These calculated values have been blurred a little, so none is exact.

Using approximate r²SCAN, we find that the 3D migration barrier for diffusion of the Co_Ti-V_Ti complex in hcp titanium (P63/mmc) (remark: The search reached its limit of time before it had tried every likely hop, so a lower path is likelier than usual) is about 1.4 eV.
For the [0 0 1] migration barrier of chromium diffusing interstitially in α-quartz silicon(IV) oxide (P3221, doubly positive, unpaired electrons: 4), approximate HSE06 yields about 0.08 eV.
Turning to carbon diffusing interstitially in zircon-type ZrSiO4 (I41/amd, doubly negative), the approximate HSE06 [1 0 0] migration barrier amounts to 2.17 eV.
The approximate r²SCAN migration barrier in the (0 0 1) plane for aluminum diffusing interstitially in tetragonal tin(II) oxide (P4/nmm, triply positive) (remark: The lowest form's or the saddle's largest moves, in the smaller cell and then in HSE06, add up to over 0.8 Å, so HSE06's value is less sure) is 1.80 eV.
Estimated migration barrier in the (0 0 1) plane for N migration by the vacancy mechanism in LiTaO3 (R3c, rhombohedral, on O's site, paired with a vacancy of O, charge +1) (approximate r²SCAN): about 1.6 eV.
Here the migration barrier in the (0 0 1) plane for diffusion of the Al_Ti-V_Ti complex in hcp titanium (P63/mmc) is given by approximate r²SCAN as about 0.9 eV.
Estimated 3D migration barrier for Pt migration by the interstitial mechanism in SiGe (F-43m, ordered zinc-blende, charge 0) (approximate r²SCAN): about 0.6 eV.
Approximate r²SCAN | helium diffusing interstitially in bixbyite yttrium sesquioxide (Ia-3, net charge 0) | 3D migration barrier | about 0.57 eV
The approximate HSE06 number for the migration barrier in the (0 0 1) plane of cobalt diffusing interstitially in bulk 2H-moly disulfide (P63/mmc, singly positive, unpaired electrons: 2) is 0.7 eV.
For chlorine diffusing interstitially in diamond-cubic elemental silicon (Fd-3m, singly positive) (remark: The program warned of excitonic_instability at the lowest form or on the highest hop, so an electronic state may not be the lowest; At the highest saddle the closed shell isn't the lowest electronic state), the 3D migration barrier expected from approximate r²SCAN is 1.46 eV.
In approximate HSE06, the 3D migration barrier associated with argon diffusing interstitially in rhombohedral lithium metatantalate (R3c, net charge 0) is about 2.55 eV.
Our approximate r²SCAN estimate of the 3D migration barrier for aluminum diffusing interstitially in diamond-cubic germanium (Fd-3m, singly positive) is about 0.99 eV.
The [0 0 1] migration barrier obtained with approximate r²SCAN for Mn migration by the interstitial mechanism in HfO2 (Pca21, polar orthorhombic, charge 0, unpaired electrons: 1) (remark: If the spin changes on the way, to 3 unpaired electrons, the barrier in r2SCAN could be as low as 1.61 eV; If the spin changes on the way, to 3 unpaired electrons, the barrier in HSE06 could be as low as 1.47 eV) is 2.09 eV.
If approximate r²SCAN is used for magnesium diffusing interstitially in monoclinic zirconium(IV) oxide (P21/c, doubly positive), the resulting 3D migration barrier is about 2.53 eV.
